Surrogate-model predictions

We ran ML-estimated r2SCAN+rVV10 on Ta$_{2}$Te$_{3}$(20$\bar{1}$) on a Nb$_{3}$Au(110) substrate and found that its interface separation energy is 1.7 J/m².
We ran ML-estimated r2SCAN+rVV10 on YIr$_{2}$(100) on a Hf$_{2}$Te(001) substrate and found that its interface separation energy is 2.5 J/m².
We ran ML-estimated r2SCAN+rVV10 on Pm-3m TmIn3(111) on P63/mmc Ta3AlC2(0001) and found that its interface separation energy is 3.5 J/m².
We ran ML-estimated r2SCAN+rVV10 on Pm-3m MgPd(110) on I-42d AgAlTe2(101) (remark: this method failed a lab check: work of separation) and found that its interface separation energy is 1.2 J/m².
When P21/c ZrO2(110) on Pnma CuSbS2(001) is calculated with ML-estimated r2SCAN+rVV10, the interface separation energy is 0.6 J/m².
When ZrSi(010) on a NaMgF$_{3}$(010) substrate is calculated with ML-estimated r2SCAN+rVV10 (remark: this method failed a lab check: work of separation), the interface separation energy is 0.7 J/m².
We ran ML-estimated r2SCAN+rVV10 on I4/mmm In(110) on P4132 Mo3Al2C(110) and found that its interface separation energy is 2.4 J/m².
We ran ML-estimated r2SCAN+rVV10 on Fm-3m AcH2(110) on Pm-3m RbAu(100) (remark: this method failed a lab check: work of separation) and found that its interface separation energy is 0.9 J/m².
We ran ML-estimated r2SCAN+rVV10 on Ti$_{3}$InN(110) on a Co$_{2}$FeAl(100) substrate and found that its interface separation energy is 4.6 J/m².
We ran ML-estimated r2SCAN+rVV10 on HfSiO$_{4}$(101) on a BaCO$_{3}$(101) substrate and found that its interface separation energy is 1.4 J/m².
When WSi$_{2}$(001) on a CuAu$_{3}$(110) substrate is calculated with ML-estimated r2SCAN+rVV10, the interface separation energy is 2.9 J/m².
When Ce(001) on Mo2N(101) (anti-anatase structure) is calculated with ML-estimated r2SCAN+rVV10 (remark: this method has passed no lab check, and failed one on pairs that react), the work of interfacial separation per unit area is 3.8 J/m².
We ran ML-estimated r2SCAN+rVV10 on Nb$_{3}$B$_{2}$(100) on a SiTe$_{2}$(0001) substrate and found that its interface separation energy is 2.6 J/m².
When ScSi(111) on a Mo$_{2}$N(001) substrate is calculated with ML-estimated r2SCAN+rVV10, the interface separation energy is 3 J/m².
We ran ML-estimated r2SCAN+rVV10 on PtGe$_{2}$(010) on a Cu(100) substrate and found that its interface separation energy is 2.6 J/m².
When the YAlO$_{3}$(001) (orthorhombic perovskite structure)–W(110) interface is calculated with ML-estimated r2SCAN+rVV10 (remark: this method failed a lab check: a work of adhesion's change between two substrates), the work of interfacial separation per unit area is 2 J/m².
We ran ML-estimated r2SCAN+rVV10 on P41212 Ti5Si4(100) on P6/mmm MgB2(10-10) and found that its interface separation energy is 4.4 J/m².
We ran ML-estimated r2SCAN+rVV10 on SiGe(110) on a tetragonal BaTiO$_{3}$(100) substrate and found that its interface separation energy is 1.1 J/m².
We ran ML-estimated r2SCAN+rVV10 on P4/mmm FePt(101) on R-3m Ge4As2Te7(0001) (remark: this method failed a lab check: work of separation) and found that its interface separation energy is 1.3 J/m².
We ran ML-estimated r2SCAN+rVV10 on HfGe$_{2}$(010) on a Na(100) substrate and found that its interface separation energy is 1.2 J/m².
We ran ML-estimated r2SCAN+rVV10 on Fdd2 Ag2O3(010) on Cmc21 Bi2GeO5(100) and found that its interface separation energy is 1.5 J/m².
When Pt(100) on an orthorhombic CsPbBr$_{3}$(010) substrate is calculated with ML-estimated r2SCAN+rVV10 (remark: this method failed a lab check: work of separation), the interface separation energy is 1.2 J/m².
When VP(10$\bar{1}$0) on an Au(110) substrate is calculated with ML-estimated r2SCAN+rVV10, the interface separation energy is 2.1 J/m².
When the Ta$_{2}$Si(112) (CuAl2 structure)–Sc(0001) interface is calculated with ML-estimated r2SCAN+rVV10 (remark: this method has passed no lab check, and failed one on pairs that react), the work of interfacial separation per unit area is 3.8 J/m².
When Hf(0001) on SnO(001) (litharge structure) is calculated with ML-estimated r2SCAN+rVV10 (remark: this method failed a lab check: a work of adhesion's change between two substrates), the work of interfacial separation per unit area is 1.6 J/m².
When ZrRu(100) on a ZrAl$_{3}$(101) substrate is calculated with ML-estimated r2SCAN+rVV10, the interface separation energy is 4.9 J/m².
We ran ML-estimated r2SCAN+rVV10 on Pm-3m LiTl(100) on Pnma Co2Si(001) and found that its interface separation energy is 2 J/m².
When I4/m Ga2Te5(121) on I-42d AgGaS2(101) is calculated with ML-estimated r2SCAN+rVV10, the interface separation energy is 0.7 J/m².
We ran ML-estimated r2SCAN+rVV10 on P6/mmm BaAg5(0001) on Pm-3m Pd3Sn(111) and found that its interface separation energy is 2.3 J/m².
When Au(111) on a BeSiN$_{2}$(010) substrate is calculated with ML-estimated r2SCAN+rVV10 (remark: this method failed a lab check: work of separation), the interface separation energy is 1.2 J/m².
We ran ML-estimated r2SCAN+rVV10 on TbZn(100) on a CaWO$_{4}$(001) substrate (remark: this method failed a lab check: work of separation) and found that its interface separation energy is 2.4 J/m².
We ran ML-estimated r2SCAN+rVV10 on GeF$_{2}$(011) on a CaZn$_{2}$P$_{2}$(10$\bar{1}$1) substrate and found that its interface separation energy is 0.5 J/m².